Machine-learning estimates, not calculations

ML-r2SCAN+rVV10 run on IrSi (011) grown on BaAu2O4 (101) (remark: this method failed a lab check: work of separation) finished: work of separation = 2.21 J/m²